A fitted model's guesses for materials that may not exist.

Na(110) on Y-ended YB2(11−21) (aluminium diboride structure) / ML-r2SCAN+rVV10 (remark: this method failed a lab check) / work of separation: 0.9 J/m²
Co9FeTi5Eu (C2) / ML-DFT (r2SCAN) / bulk modulus: 141 GPa
PtCr4B3 (P6_3/mmc), (10-12) face / ML-DFT (r2SCAN) / work function: 4.5 eV
melt-quenched amorphous Al17.4Zr14.5Bi5.2O62.9 / ML-r2SCAN+rVV10 (remark: a learned potential made the glass) / density: 5.2 g/cm³
amorphous iron-titanium-aluminum (47 at.% Fe, 34 at.% Ti and 19 at.% Al) / ML-DFT (r2SCAN) (remark: a learned potential made the glass) / formation energy: -0.1 eV/atom
CoAl(110)/LaOCl(001) (matlockite type) / ML-r2SCAN+rVV10 (remark: this method failed a lab check) / work of separation: 0.4 J/m²
Mg36La2O39 (P-4m2) / ML-r2SCAN+U+rVV10 and HSE06 / electronic permittivity: 3.0
β-Al1.5In0.5O3/β-In0.5Ga1.5O3 on β-Ga2O3(−201) / an ML model of a dielectric-dependent hybrid + SOC (remark: this method failed a lab check) / electron barrier from the first layer into the second: -1.2 eV
Ba3V2S8 (Cmce) / ML-DFT (r2SCAN) / mean lattice thermal conductivity with one isotope of each element at 300 K by the Boltzmann equation in r2SCAN: 0.6 W/(m K)
SO (sulphur monoxide) (Pm-3m), (100) face / ML-RPBE / adsorption energy of S by RPBE: 0.6 eV
Li5Mn6Sn4As5O30 (P-31m) / ML-DFT (r2SCAN) / electronic permittivity by r2SCAN: 3.9
NbRh3 on α-Ga2O3(0001) / ML-r2SCAN with HSE06 band edges (remark: this method failed a lab check) / electron barrier: 0.9 eV